Machine-learning estimates, not calculations

- P63/mmc Ti2AlN(0001) on Fm-3m LaH2(111): estimated r2SCAN+rVV10 work of separation W_sep 2.17 J/m²